A fitted model's guesses for materials that may not exist

Crystal; Theory; Valence offset (film less substrate) [eV]
HfO2(100) (Pca21) covered by TiPtGe(100) (F-43m); ML-r²SCAN+rVV10 with HSE06 band edges; 4.0
I4/mmm K2MgH4(001) on Fm-3m MgO(100); ML-r²SCAN+rVV10 with HSE06 band edges; 0.9